ML estimates for real and hypothetical materials

At the ML-DFT (r2SCAN) level, amorphous Ni46B40Fe12W2 (remark: a learned potential made the glass) shows a density of 7.86 g/cm^3.
According to ML-r2SCAN+rVV10, amorphous In₀.₅₄Sn₀.₂₄Zn₀.₂₂O₁.₅₁ (remark: a learned potential made the glass) has a density of 6.62 g/cm^3.
At the ML-r2SCAN+rVV10 level, amorphous As9B13Ta78 (remark: a learned potential made the glass) shows a density of 14.92 g/cm^3.
According to ML-DFT (r2SCAN), amorphous Fe62Se11Nb24Co3 (remark: a learned potential made the glass) has a density of 7.82 g/cm^3.
According to ML-r2SCAN+rVV10, amorphous S₃₈Te₃₂Li₃₀ (remark: a learned potential made the glass) has a density of 4.10 g/cm^3.
At the ML-r2SCAN+rVV10 level, amorphous Al₂O₃-doped TeO₂ (6.4 mol% Al₂O₃) (remark: a learned potential made the glass) shows a density of 5.35 g/cm^3.
According to ML-r2SCAN+rVV10, amorphous TeO₂-La₂O₃-Al₂O₃ (molar ratio 81.7:17.2:1.2) (remark: a learned potential made the glass) has a density of 5.57 g/cm^3.
According to ML-r2SCAN+rVV10, amorphous Ta83Ga9Si8 oxide (remark: a learned potential made the glass) has a density of 6.85 g/cm^3.
At the ML-r2SCAN+rVV10 level, amorphous Sb66P34 (remark: a learned potential made the glass) shows a density of 5.39 g/cm^3.
At the ML-r2SCAN+rVV10 level, amorphous SrO-GeO₂-HfO₂ (molar ratio 42:38:20) (remark: a learned potential made the glass) shows a density of 5.39 g/cm^3.
At the ML-r2SCAN+rVV10 level, amorphous Te₈₁S₁₉ (remark: a learned potential made the glass) shows a density of 5.29 g/cm^3.
At the ML-r2SCAN+rVV10 level, amorphous Al₂O₃-Y₂O₃-HfO₂ (14.8 mol% HfO₂ and 12 mol% Y₂O₃, balance Al₂O₃) (remark: a learned potential made the glass) shows a density of 4.13 g/cm^3.
According to ML-DFT (r2SCAN), amorphous P₇₆In₁₆Al₈ (remark: a learned potential made the glass) has a density of 3.69 g/cm^3.
At the ML-r2SCAN+rVV10 level, amorphous Si36Ge31Se20Te13 (remark: a learned potential made the glass) shows a density of 4.20 g/cm^3.
At the ML-r2SCAN+rVV10 level, amorphous Se₃₈Ge₃₃P₂₉ (remark: a learned potential made the glass) shows a density of 4.14 g/cm^3.
According to ML-r2SCAN+rVV10, amorphous Ge21Se54Te25 (remark: a learned potential made the glass) has a density of 4.60 g/cm^3.